{"compound": "Pd1 Rb2 Te2", "space_group": "Immm", "method": "ML-r2SCAN+rVV10", "predicted Eg (with SOC) [eV]": 0.66}
{"compound": "F6 Rb1 Sb1", "space_group": "R3̄", "method": "ML-HSE06", "predicted Eg (with SOC) [eV]": 7.68}
{"compound": "Cd1 Cl8 Re1 Tl2", "space_group": "P1̄", "method": "ML-r2SCAN+rVV10", "predicted Eg (with SOC) [eV]": 1.74}
{"compound": "Ca2 Cd4 F13 I1 Sn1", "space_group": "Amm2", "method": "ML-r²SCAN", "predicted Eg (with SOC) [eV]": 2.57}
{"compound": "Ag1 Cs1 N2 O6", "space_group": "P2₁/c", "method": "ML-HSE06", "predicted Eg (with SOC) [eV]": 4.45}
{"compound": "Ta7Al7FeCo", "space_group": "Imma", "method": "ML-r²SCAN", "predicted Eg (with SOC) [eV]": 0.00}
{"compound": "ordered RbIn₀.₅Ga₀.₅I₂", "space_group": "P2/m", "method": "ML-HSE06", "predicted Eg (with SOC) [eV]": 3.02}
{"compound": "MnCoSi2", "space_group": "P4/mmm", "method": "ML-r²SCAN", "predicted Eg (with SOC) [eV]": 0.00}
{"compound": "O4 Si2 Sr1", "space_group": "Pbcm", "method": "ML-r2SCANh", "predicted Eg (with SOC) [eV]": 4.27}
{"compound": "Ag2 Au1 Lu2", "space_group": "I4/mmm", "method": "ML-r²SCAN", "predicted Eg (with SOC) [eV]": 0.00}
{"compound": "Ca1 Pd1 Te1", "space_group": "P6̄m2", "method": "ML-HSE06", "predicted Eg (with SOC) [eV]": 0.06}
{"compound": "Mg1 Pu2 S6 Tl3", "space_group": "C2/m", "method": "ML-r2SCAN+rVV10", "predicted Eg (with SOC) [eV]": 0.02}
{"compound": "Pt2ZrGa", "space_group": "I4/mmm", "method": "ML-r²SCAN", "predicted Eg (with SOC) [eV]": 0.00}
{"compound": "Mg2In2Te2Se3", "space_group": "P-3m1", "method": "ML-GW (G₀W₀@r2SCAN)", "predicted Eg (with SOC) [eV]": 1.95}
{"compound": "Mg2 Sc3 Sn4", "space_group": "C2/m", "method": "ML-r²SCAN", "predicted Eg (with SOC) [eV]": 0.00}
{"compound": "SrSnSe2", "space_group": "P4/mmm", "method": "ML-HSE06", "predicted Eg (with SOC) [eV]": 0.18}
{"compound": "Be4 Te5 Zn1", "space_group": "I4̄", "method": "ML-r2SCAN+rVV10", "predicted Eg (with SOC) [eV]": 2.07}
{"compound": "Au3 Fe2 Ga2 Mo5 Ni18", "space_group": "P6̄2m", "method": "ML-r²SCAN", "predicted Eg (with SOC) [eV]": 0.00}
{"compound": "F12 Fe1 Rb1 Re1", "space_group": "P321", "method": "ML-HSE06", "predicted Eg (with SOC) [eV]": 2.81}
{"compound": "Ba4InNbO8", "space_group": "Cmmm", "method": "ML-HSE06", "predicted Eg (with SOC) [eV]": 4.59}
{"compound": "TlBaSrYAu2O7", "space_group": "Pm", "method": "ML-HSE06", "predicted Eg (with SOC) [eV]": 2.15}
{"compound": "Br1 K1 O8 S2", "space_group": "C2/m", "method": "ML-r²SCAN", "predicted Eg (with SOC) [eV]": 3.11}
{"compound": "ordered SrTe₀.₅Se₁.₅S", "space_group": "P4/mmm", "method": "ML-r²SCAN", "predicted Eg (with SOC) [eV]": 0.01}
{"compound": "SrAl2Te4", "space_group": "I422", "method": "ML-HSE06", "predicted Eg (with SOC) [eV]": 1.96}